According to ML-HSE06 hybrid DFT, Be6Cd6Mg3Se4Sn2Te15(100) surface (space group #119) (from the bulk band edges) has a VBM depth below vacuum of 5.52 eV.
At the ML-r2SCAN meta-GGA level, the (110) surface of KBiTi2O6 (space group Pmm2) (from the bulk band edges) shows a VBM depth below vacuum of 6.07 eV.
At the ML-r2SCAN+rVV10 level, the (0001) surface of SnTe2 (tin ditelluride) (space group #164) (from the bulk band edges) shows a VBM depth below vacuum of 5.52 eV.
According to ML-r2SCAN meta-GGA, Ga3InO6(010) surface (space group #2) (from the bulk band edges) has a VBM depth below vacuum of 7.03 eV.
At the ML-HSE06 hybrid DFT level, the (001) surface of RaBa(O2)2 (space group P4/nmm) (from the bulk band edges) shows a VBM depth below vacuum of 4.86 eV.
At the ML-r2SCAN meta-GGA level, F5Na2Rh(130) surface (space group #63) (from the bulk band edges) shows a VBM depth below vacuum of 5.92 eV.
At the ML-HSE06 hybrid DFT level, the (110) surface of Sr2MnAs2 (space group Ibam) (from the bulk band edges) shows a VBM depth below vacuum of 2.56 eV.
At the ML-r2SCAN meta-GGA level, C6CoHfN6(10-10) surface (space group #194) (from the bulk band edges) shows a VBM depth below vacuum of 6.68 eV.
According to ML-HSE06 hybrid DFT, Lu3O6Rh(210) surface (space group #206) (from the bulk band edges) has a VBM depth below vacuum of 5.46 eV.
At the ML-HSE06 hybrid DFT level, BeMg2O3(01-12) surface (space group #164) (from the bulk band edges) shows a VBM depth below vacuum of 6.24 eV.
According to ML-HSE06 hybrid DFT, the (10-10) surface of CaP (space group P-62m) (from the bulk band edges) has a VBM depth below vacuum of 3.34 eV.
According to ML-HSE06 hybrid DFT, the (100) surface of Ba2SmTaO6 (barium samarium tantalate) (space group #225) (from the bulk band edges) (remark: 4f levels left out) has a VBM depth below vacuum of 5.33 eV.